Surrogate-model predictions

We ran ML-r²SCAN+rVV10 on C2/m NbAs2(001) on Cmc21 Si2N2O(100) (remark: this method failed a lab check: work of separation) and found that its work per unit area to separate the interface into two free surfaces is 2.6 J/m^2. When I41md NbAs(001) on P42/mnm MgSb2O6(001) is calculated with ML-r²SCAN+rVV10 (remark: this method failed a lab check: work of separation), the work per unit area to separate the interface into two free surfaces is 5.4 J/m^2. We ran ML-r²SCAN+rVV10 on ruthenium aluminide (100) with a dimolybdenum nitride (001) overlayer and found that its work per unit area to separate the interface into two free surfaces is 6.1 J/m^2. We ran ML-r²SCAN+rVV10 on Pm-3m CoGa(110) on P-3m1 Ba3MgNb2O9(10-12) (remark: this method failed a lab check: work of separation) and found that its work per unit area to separate the interface into two free surfaces is 1.1 J/m^2. We ran ML-r²SCAN+rVV10 on magnesium(0001) with a hafnium carbide (100) overlayer and found that its work per unit area to separate the interface into two free surfaces is 1.5 J/m^2. We ran ML-r²SCAN+rVV10 on P4/nmm ZrSiS(001) on P-3m1 PtTe2(0001) and found that its work per unit area to separate the interface into two free surfaces is 0.4 J/m^2. When titanium(0001) with a dimolybdenum carbide (101) overlayer is calculated with ML-r²SCAN+rVV10, the work per unit area to separate the interface into two free surfaces is 5.2 J/m^2. When silver phosphate (110) with a cobalt digermanide (110) overlayer is calculated with ML-r²SCAN+rVV10 (remark: this method failed a lab check: work of separation), the work per unit area to separate the interface into two free surfaces is 1.8 J/m^2. When Pm-3m BaNbO3(100) on I41/amd BaCu2O2(001) is calculated with ML-r²SCAN+rVV10 (remark: this method failed a lab check: work of separation), the work per unit area to separate the interface into two free surfaces is 2.5 J/m^2. We ran ML-r²SCAN+rVV10 on Ba2ZnN2(110) with a Ba2ZrS4(110) overlayer and found that its work per unit area to separate the interface into two free surfaces is 0.8 J/m^2. When MgPdF6(0001) with an aluminum fluoride (0001) overlayer is calculated with ML-r²SCAN+rVV10, the work per unit area to separate the interface into two free surfaces is 1.1 J/m^2. When barium zirconate (100) with a holmium(0001) overlayer is calculated with ML-r²SCAN+rVV10 (remark: this method failed a lab check: work of separation), the work per unit area to separate the interface into two free surfaces is 2 J/m^2. When Cmcm ZrSi2(001) on R-3m PdCoO2(0001) is calculated with ML-r²SCAN+rVV10, the work per unit area to separate the interface into two free surfaces is 5.1 J/m^2. We ran ML-r²SCAN+rVV10 on YGe3(001) with an AlTi4N3(0001) overlayer and found that its work per unit area to separate the interface into two free surfaces is 3.5 J/m^2. When Sr3BiN(100) with a HfMo2(100) overlayer is calculated with ML-r²SCAN+rVV10 (remark: this method failed a lab check: work of separation), the work per unit area to separate the interface into two free surfaces is 2.1 J/m^2. When LuPd(100) with a tantalum arsenide (103) overlayer is calculated with ML-r²SCAN+rVV10, the work per unit area to separate the interface into two free surfaces is 3.1 J/m^2.